Calculated results with some random noise added

compound, space group, system, functional, remark, result
alpha-quartz silica, -, substitutional nitrogen on the oxygen site paired with substitutional nitrogen on the oxygen site, approximate HSE06, the host may rearrange around N_O–N_O(+2), (+/2+) level's depth below the conduction band minimum 6.49 eV
polar orthorhombic hafnium oxide, #29, substitutional lanthanum on the hafnium site paired with substitutional yttrium on the hafnium site, approximate HSE06, -, (2−/0) level's depth below the conduction band minimum 4.53 eV